Estimated by a model fitted to DFT

compound  method  remark  result
baddeleyite-structured HfO₂(−111)–Sc(0001) interface  ML-predicted r2SCAN+rVV10  this method failed a lab check: a work of adhesion's change between two substrates  separation work 2.24 J/m2
CuAl(11-2)/YCu₅(11-21)  ML-predicted r2SCAN+rVV10  -  ideal work of separation (W_sep) 2.96 J/m2